# Machine-learning estimates (not calculations)

an ML model of a learned potential run on a-S0.55Te0.45 finished: mass density = 4.22 g/cm3